Estimated by a model fitted to DFT

| Formula | Functional | Remark | Work of separation [J/m2] |
|---|---|---|---|
| NiB(111) (Cmcm) deposited on ZrOS(110) (P2_13) | ML-predicted r²SCAN+rVV10 | this method failed a lab check: work of separation | 0.94 |
| WC(11-20) (P-6m2) deposited on BiOF(001) (P4/nmm) | ML-predicted r²SCAN+rVV10 | this method failed a lab check: work of separation | 1.04 |
| PdGa(100) (P2_13) deposited on TiSi(110) (Pnma) | ML-predicted r²SCAN+rVV10 | - | 2.41 |
| Ta2Si(101) (I4/mcm) deposited on BiInO3(010) (Pna2_1) | ML-predicted r²SCAN+rVV10 | this method failed a lab check: work of separation | 2.76 |
| TiAl-terminated antiperovskite-structured Ti3AlC(111) with an Al(111) overlayer | ML-predicted r²SCAN+rVV10 | this method has passed no lab check, and failed one on pairs that react | 3.23 |
| PbI2(0001) (P6_3mc) [4H polytype] deposited on AgScO2(01-12) (R-3m) | ML-predicted r²SCAN+rVV10 | - | 0.29 |
| BaBiO3(111) (C2/m) deposited on Rb2Te(110) (Fm-3m) | ML-predicted r²SCAN+rVV10 | - | 0.94 |
| Im-3m Li(100) on P-6m2 MoP(10-10) | ML-predicted r²SCAN+rVV10 | - | 2.4 |